Estimates, from a fitted model

For each compound: ML-estimated bulk modulus [GPa]; ML-estimated T_m [kelvin]; ML-estimated thermal conductivity [W/mK]; ML-estimated average volume per atom [Å³ per atom]
SrCo2Pb2 | 48.2 1100 10 22.9
tetragonal Ir5Ta4 [#88] | 297 2500 12 15.70
Cs5Bi3PtS8 | 23.5 980 0.46 32.5
CoIn2Se4 | 36.7 1200 2.2 25.9
BiTe2 | 34.0 840 1.9 33.7
tellurium dibromide | 13.2 490 1.0 33.8
CsCeHoNi4As5 | 61 1600 7.2 19.63
KGe8 | 52 790 10 22.7
MnAlCu1.88Au0.12 | 113 1300 48 13.36
EuBiRh | 73 1400 5.6 23.9
LaAuSb0.2Zn0.8 | 73 1300 7.4 23.6
HIr | 262 1300 50 8.59
CsHgH4 | 9.1 400 1.1 19.80
CuSn2Pt | 109 1100 48 19.18
Fe3P0.7S0.3 | 155 1300 3.4 11.80
CaCu8Na3S16 | 50 890 2.0 19.10